Formula  Space group  Theory  Predicted direct band gap [eV]
CoNb2O6  P-31m  ML-GW (G0W0@r2SCAN)  2.88
Sr3Al2Sb4  Ama2  ML-r2SCAN+rVV10  0.80
CsMo6H13  P-1  ML-r2SCAN+U  1.42
Ra2NiF6  I4/mmm  ML-HSE06  6.32
trigonal WSc2Se4S2  P3m1  ML-r2SCAN+rVV10  0.76
monoclinic Rb2Mg2Si6TeO14  P21  ML-HSE06  4.42
monoclinic Cu2Mg3Cl8  C2/m  ML-r2SCAN+rVV10  3.15
monoclinic Si12H13RhCu2  P21  ML-HSE06  1.99